Within ML-r2SCAN+rVV10, a film of AlAs(110) [F-43m] on Sb2Te3(0001) [R-3m] (remark: this method failed a lab check) is found to have a work of separation W_sep of 0.27 J/m².

Fm-3m K2SiF6(110) on I41/a SrWO4(001) was studied in ML-r2SCAN+rVV10 (remark: this method failed a lab check), where its work of separation W_sep equals 0.48 J/m².

a film of Au(110) [Fm-3m] on YN(100) [Fm-3m] was studied in ML-r2SCAN+rVV10 (remark: this method failed a lab check), where its work of separation W_sep equals 1.70 J/m².

Within ML-r2SCAN+rVV10, a film of Lu(0001) [P6_3/mmc] on SrSb2O6(10-11) [P-31m] (remark: this method failed a lab check) is found to have a work of separation W_sep of 5.51 J/m².

Within ML-r2SCAN+rVV10, a film of PdSb2(100) [Pa-3] on MoTe2(001) [P2_1/m] (remark: this method failed a lab check) is found to have a work of separation W_sep of 0.40 J/m².

Within ML-r2SCAN+rVV10, a film of TiC(100) [Fm-3m] on Ba2ZnO3(001) [C2/c], fit 2 (remark: this method failed a lab check) is found to have a work of separation W_sep of 1.05 J/m².

a film of Ta2Ni(110) [I4/mcm] on Lu2O3(100) [Ia-3] was studied in ML-r2SCAN+rVV10 (remark: this method failed a lab check), where its work of separation W_sep equals 2.67 J/m².

Within ML-r2SCAN+rVV10, a film of Nb2O5(001) [C2/c] on Bi2Te2S(0001) [R-3m] (remark: this method failed a lab check) is found to have a work of separation W_sep of 0.24 J/m².

Within ML-r2SCAN+rVV10, P63/mmc InSe(0001) on P63mc GaN(11-20) (remark: this method failed a lab check) is found to have a work of separation W_sep of 0.36 J/m².

a film of ZrW2(100) [Fd-3m] on MoTe2(0001) [P6_3/mmc] was studied in ML-r2SCAN+rVV10 (remark: this method failed a lab check), where its work of separation W_sep equals 1.73 J/m².

a film of SrPd5(0001) [P6/mmm] on PbTi3O7(001) [P2_1/m] was studied in ML-r2SCAN+rVV10 (remark: this method failed a lab check), where its work of separation W_sep equals 1.54 J/m².

a film of La2Si2O7(011) [P2_1/c] on NdAlO3(10-14) [R-3c] was studied in ML-r2SCAN+rVV10 (remark: this method failed a lab check), where its work of separation W_sep equals 1.13 J/m².